# Estimates from a network trained on simulations for possibly hypothetical materials

When the interface of Si₁₋ₓGeₓ (x = 0.3125) with AlP₁₋ₓSbₓ (x = 0.4375), coherently strained to (110)-oriented Ge is calculated with ML-HSE06 + SOC (remark: this method failed a lab check), the conduction band lineup (AlP₀.₅₆₂₅Sb₀.₄₃₇₅ measured from Si₀.₆₈₇₅Ge₀.₃₁₂₅) is 0.0 eV.
We ran ML-HSE06 + SOC on the interface of Si₁₋ₓGeₓ (x = 0.03125) with Ge₁₋ₓSnₓ (x = 0.0625), coherently strained to (110)-oriented Si₀.₂₅Ge₀.₇₅ (remark: this method failed a lab check) and found that its conduction band lineup (Ge₀.₉₃₇₅Sn₀.₀₆₂₅ measured from Si₀.₉₆₈₇₅Ge₀.₀₃₁₂₅) is 0.3 eV.
When the interface of MgS₁₋ₓTeₓ (x = 0.1875) with AlₓGa₁₋ₓAs (x = 0.9375), coherently strained to (001)-oriented AlP is calculated with ML-HSE06 + SOC (remark: this method failed a lab check), the conduction band lineup (Al₀.₉₃₇₅Ga₀.₀₆₂₅As measured from MgS₀.₈₁₂₅Te₀.₁₈₇₅) is -0.2 eV.
When Hg0.625Mg0.375S/ZnS0.4375Se0.5625 on Ge(110) is calculated with ML-HSE06 + SOC (remark: this method failed a lab check), the conduction band lineup (ZnS₀.₄₃₇₅Se₀.₅₆₂₅ measured from Hg₀.₆₂₅Mg₀.₃₇₅S) is 1.0 eV.